Properties predicted by machine learning

Q: What does ML-r²SCAN give for a (100) slab of Ca3Hf2O7 in #139?
A: The mean in-plane tensile surface stress is 1.4 N/m.

Task: estimate the ML-r2SCAN+U result for SrMnV2O8 in #12.
Answer: Young's modulus 98 GPa